Approximate values: calculated results with some random noise added.

The value we adopt for the approximate r2SCAN (VASP, relaxed, force limit: 0.01, spin orbit: False) segregation energy from the bulk of Sb for Si in plane 2 (site 2, with 4 Si as neighbours) at a contact of amorphous Ti0.50Si0.50 on Si, sample 10 is -0.6 eV.
The predicted segregation energy from the bulk for P for Si in the film (site 1, with 2 Ge and 2 Si as neighbours) at a contact of amorphous Ti0.50(Si,Ge)0.50 on Si0.5Ge0.5, sample 11, using approximate r2SCAN (Ansatz, on VASP's structure), is about -1.1 eV.
[approximate HSE06 (VASP, unrelaxed, k points: 2)] The segregation energy from the bulk for a substitutional boron impurity at the amorphous-Ti0.50Si0.50-on-Si contact (sample 26, atomic plane 2, Si site 2, first shell of 1 Ti and 4 Si) is about -1.17 eV.
The approximate r2SCAN (VASP, relaxed) functional places the segregation energy from the bulk for the a-Ti0.50Si0.50/Si contact with Si-site Se in the film (wide sample #5, site #6, neighbors 4 × Ti, 2 × Si) at -1.82 eV.
For Sn for Si in plane 3 (site 1, with 1 Ge and 3 Si as neighbours) at a contact of amorphous Ti0.33(Si,Ge)0.67 on Si0.5Ge0.5, sample 3, the segregation energy from the bulk expected from approximate HSE06 + spin-orbit coupling is about 0.34 eV.
For the segregation energy from the bulk for the P-for-Si substitution in layer 2 of a-Ti0.50(Si,Ge)0.50/Si0.5Ge0.5 interface sample 15 (site 1, NN: 2 Ge + 2 Si), the approximate HSE06 + spin-orbit coupling value is about -1.3 eV.
Q: What is the approximate r2SCAN (VASP, relaxed, cells: 2) segregation energy from the bulk for the Ga-for-Si substitution in layer 3 of a-Ti0.50(Si,Ge)0.50/Si0.5Ge0.5 interface sample 3 (site 1, NN: 2 Ge + 2 Si)? A: -0.24 eV.
Approximate HSE06 + spin-orbit coupling | substitutional B on Si site 1 (1 Ni and 3 Si neighbors) in the film of the amorphous Ni0.50Si0.50/Si contact (sample 3) | segregation energy from the bulk | about -0.36 eV
What does approximate r2SCAN (VASP, relaxed, force limit: 0.01) give for the segregation energy from the bulk of the As-for-Si substitution in layer 3 of a-Ti0.50(Si,Ge)0.50/Si0.5Ge0.5 interface sample 7 (site 1, NN: 3 Ge + 1 Si)? -0.45 eV.
The approximate r2SCAN (VASP, unrelaxed, k points: 4, spin orbit: False) data give the segregation energy from the bulk for the Sn-doped a-Ti0.50Si0.50/Si contact (sample 17, dopant on Si site 1 in plane 3, with 4 Si neighbors) as 0.37 eV.
The predicted segregation energy from the bulk for the Sn-doped a-Hf0.50Si0.50/Si contact (sample 4, dopant on Si site 1 in plane 4, with 4 Si neighbors), using approximate r2SCAN (VASP, relaxed), is 0.05 eV.
Here the segregation energy from the bulk for B for Si in the film (site 1, with 2 Ti and 4 Si as neighbours) at a contact of amorphous Ti0.50Si0.50 on Si, wide sample 4 is given by approximate r2SCAN (VASP, relaxed) as about -1.20 eV.
In approximate r2SCAN (VASP, unrelaxed, k points: 4), the segregation energy from the bulk associated with the Al-doped a-Ti0.50Si0.50/Si contact (sample 11, dopant on Si site 1 in plane 3, with 4 Si neighbors) is about -0.7 eV.
Using approximate r2SCAN (Ansatz, unrelaxed), we find that the segregation energy from the bulk for Ga for Ge in plane 1 (site 1, with 1 Ti, 2 Ge and 2 Si as neighbours) at a contact of amorphous Ti0.33(Si,Ge)0.67 on Si0.5Ge0.5, sample 4 is -0.72 eV.
Approximate HSE06 + spin-orbit coupling puts the segregation energy from the bulk for the Se-for-Si substitution in layer 5 of a-Ti0.50(Si,Ge)0.50/Si0.5Ge0.5 interface sample 2 (site 1, NN: 2 Ge + 2 Si) at about -0.38 eV.
For the segregation energy from the bulk for the Ga-doped a-Co0.50Si0.50/Si contact (sample 2, dopant on Si site 2 in plane 4, with 4 Si neighbors), the approximate r2SCAN (Ansatz, unrelaxed) value is -0.15 eV.
In the case of the B_Ge defect (layer 1, site 5, nearest neighbors 4 Ti + 2 Ge) in wide sample 9 of the a-Ti0.50(Si,Ge)0.50/Si0.5Ge0.5 contact, the segregation energy from the bulk from approximate HSE06 (Ansatz, unrelaxed) is about -0.07 eV.
